Values estimated by a neural network for materials that may not exist (not simulated directly)

- orthorhombic Sc4AgAl (Imma): ML-DFT-r2SCAN electrical resistivity at 300 K 82 uOhm cm
- orthorhombic Sr4Ag3Al (Pmm2): ML-DFT-r2SCAN electrical resistivity at 300 K 38.8 uOhm cm
- Ca2Au (Pnma): ML-DFT-r2SCAN electrical resistivity at 300 K 28.7 uOhm cm
- monoclinic Nb4Zn9Co3Pt12 (P2/m): ML-DFT-r2SCAN electrical resistivity at 300 K 32.1 uOhm cm
- cubic Pd3Bi (Fm-3m): ML-DFT-r2SCAN electrical resistivity at 300 K 21.5 uOhm cm
- La4As3S (Cmmm): ML-DFT-r2SCAN electrical resistivity at 300 K 24.0 uOhm cm
- orthorhombic Gd3SnSe2 (Immm): ML-DFT-PBEsol electrical resistivity at 300 K 26.1 uOhm cm
- hexagonal La3Y2Bi3 (P6_3/mcm): ML-PBEsol with spin–orbit coupling electrical resistivity at 300 K 91 uOhm cm
- hexagonal Mg2AuB2 (P-6m2): ML-DFT-PBEsol electrical resistivity at 300 K 9.9 uOhm cm
- triclinic Nd7In4Bi3Se9 (P-1): ML-PBEsol with spin–orbit coupling electrical resistivity at 300 K 64 uOhm cm
- orthorhombic TbGd3Hg6P10 (Ibam): ML-DFT-PBEsol electrical resistivity at 300 K 55 uOhm cm
- tetragonal Mg3Ga2 (P4/mbm): ML-PBEsol with spin–orbit coupling electrical resistivity at 300 K 13.8 uOhm cm